Properties predicted by machine learning

Task: estimate the ML-r2SCAN+rVV10 result for Sb4Sc3Y (Cmmm).
Answer: shear wave velocity 2.74 km/s

Q: What does ML-r2SCAN, against HSE06's band edges give for an Al interstitial (Al_{i}) in SrTeO3 (strontium tellurite) (Pbam)?
A: The depth of the deepest CTL from the closest band edge is 2.15 eV.